Estimates, from a fitted model

Columns: ML-estimated cell parameter a [Å]; ML-estimated Debye characteristic temperature [K]
Sr3TaAgO6 [R-3c]: 8.39 350
Al3FeCoP [Pm-3m]: 7.50 540
FeGe2H3O5 [I-42d]: 8.65 380
Ba3NiSe6 [P6_322]: 9.15 190